Estimates, from a fitted model

For each compound: ML-estimated total thermal conductivity [W/(m K)]; ML-estimated Debye temperature [K]; ML-estimated formation enthalpy per atom [eV/atom]
Cs5Ge4Cl13: 0.50 160 -1.6
InSb0.83P0.17: 4.1 210 -0.17
Ca3Al2Si2.99Ge0.01O12: 6.8 820 -3.4
Ag3NbS4: 1.1 180 -0.52
CoBiAs2: 6.5 280 -0.17
TiScGe: 14 410 -0.80
Zn7Cd3CuSe11: 2.6 240 -0.74
Sr4CeSn3O12: 2.9 460 -2.8
Nb3SiSe6: 1.7 270 -0.9
Rb1.9Na0.1HgF4: 1.0 180 -2.4
C2/c RbLaMo2O8: 2.4 290 -2.6
strontium trisulfide: 1.8 290 -1.3
TaPtNd0.03Si0.97: 6.3 310 -0.71
Sm2LuCrO6: 2.4 440 -3.5
YPrTbDyGe4O14: 2.2 420 -2.9
I4/mmm SmNi2As2: 17 310 -0.9
LiY0.24Lu0.76F4: 3.8 370 -4.0
Yb2Eu2Lu2Ge6O21: 3.7 400 -2.8
BaNi2SnS4: 1.3 270 -0.9
MgSnSb2: 4.0 220 -0.21
Co1.97Rh1.03O4: 5.8 410 -1.2
P21/c Fe2PbS3: 1.7 230 -0.54
CsCeTe4: 0.75 150 -1.2
DyNi4P2: 12 430 -0.9
Bi2O7Si2: 2.3 360 -2.3
BaB4Se7: 1.6 230 -0.63
CCoHf: 9 400 -0.64
Hf2.76Sc0.24B2: 25 390 -0.69
Sr0.3Ca0.7F2: 4.0 450 -4.2
LiAgSe: 1.0 230 -0.73
Ca2PtO4: 4.2 410 -2.3
Fd-3m CuRh2Se3.16Te0.84: 2.2 190 -0.44